{"compound": "TaSiH", "space_group": "P-6m2", "system": "(21-31) surface", "method": "ML-r²SCAN", "surface energy [J/m2]": 2.2}
{"compound": "CaZn₂As₂ (101̄1) (P3̄m1)/Zr₃GeO₈ (101) (I4̄2m)", "method": "ML-r2SCAN+rVV10", "remark": "this method failed a lab check", "work of separation [J/m²]": 1.2}
{"compound": "orthorhombic GaInBa₃", "space_group": "Cmcm", "system": "one gallium and one indium atom with their lattice sites swapped, charge: 0", "method": "ML-r²SCAN", "energy to exchange two nearby atoms [eV]": 0.0}
{"compound": "amorphous Nb66Ta34 oxide", "method": "ML-r2SCAN+rVV10", "remark": "a learned potential made the glass", "Young's modulus [GPa]": 72}
{"compound": "triclinic TaMgO₄", "space_group": "P1̄", "method": "ML-HSE06", "estimated band gap [eV]": 5.1}
{"compound": "CsGaBr4", "space_group": "Pnma", "method": "ML-r2SCAN+rVV10", "shear modulus [GPa]": 4.7}
{"compound": "triclinic AlSO₂Cl₃", "space_group": "P1̄", "method": "ML-r²SCAN", "mean linear thermal expansion at 300 K [ppm/K]": 28}
{"compound": "cubic Zr₂LuCs₂F₁₃", "space_group": "Fm3̄m", "method": "ML-r²SCAN", "estimated band gap [eV]": 7.1}
{"compound": "GaAs/AlₓGa₁₋ₓAs (x = 0.625) heterojunction on Al₀.₅₆₂₅Ga₀.₄₃₇₅P(001)", "method": "ML-HSE06+SOC", "remark": "this method failed a lab check", "electron barrier from the first layer into the second [eV]": -0.2}
{"compound": "trigonal Pt₂Ba₅O₉", "space_group": "P321", "system": "N_{O}", "method": "ML-HSE06", "remark": "further charges may be stable", "transition level above valence band (0/-1) [eV]": 1.7}
{"compound": "tetragonal Pt₂Rh₄Ce₂C", "space_group": "P4/mmm", "system": "(113) surface plane", "method": "ML-r²SCAN", "work function [eV]": 3.8}
{"compound": "monoclinic MnSbSe₂Cl", "space_group": "C2/m", "method": "ML-r2SCAN+rVV10", "hole mass [m_e]": 1.1}
{"compound": "film of YSi₂ (001) (I4₁/amd) on SrSe (100) (Fm3̄m)", "method": "ML-r2SCAN+rVV10 with HSE06 band edges", "remark": "this method failed a lab check", "electron barrier [eV]": 1.4}
{"compound": "Ga₂₇Ge₇Te₆₀S₆ glass", "method": "ML-r2SCAN+D3", "remark": "a learned potential made the glass", "formation energy [eV/atom]": -0.2}
{"compound": "monoclinic MgAsS₃", "space_group": "C2/m", "system": "evaluated at temperature T = 300 K", "method": "ML-r2SCAN+rVV10", "isotopically pure lattice thermal conductivity [W/(m K)]": 7}
{"compound": "Ga₁₄Ge₁₂Se₇₄ glass", "method": "an ML model of a learned potential", "density [g/cm³]": 4.2}
{"compound": "rhombohedral Ba₂NBr", "space_group": "R3̄m", "system": "(101̄1) surface plane", "method": "ML-r2SCAN+rVV10", "ionization potential [eV]": 2.8}
{"compound": "trigonal Ce₂RaS₃", "space_group": "P3̄m1", "method": "ML-r2SCAN+rVV10", "shear modulus [GPa]": 36}
{"compound": "amorphous Ag5Si67S28", "method": "ML-r2SCAN+rVV10", "remark": "a learned potential made the glass", "density [g/cm³]": 3.0}
{"compound": "orthorhombic MnCoSiPd₃Rh₁₀", "space_group": "Pmmm", "method": "ML-r²SCAN", "bulk modulus [GPa]": 228}
{"compound": "49.2La₂O₃·20.3Al₂O₃·30.5SiO₂ glass", "method": "an ML model of a learned potential", "density [g/cm³]": 5.0}
{"compound": "rhombohedral WCoZn₂O₆", "space_group": "R3", "method": "ML-r2SCAN+U", "estimated band gap [eV]": 2.6}
{"compound": "BaLaAlSe3", "space_group": "Pnma", "method": "ML-r2SCAN+rVV10", "shear modulus [GPa]": 26}
{"compound": "monoclinic AlSi₂₃C₂₃N", "space_group": "Pm", "method": "ML-r²SCAN", "electron effective mass [m_e]": 0.4}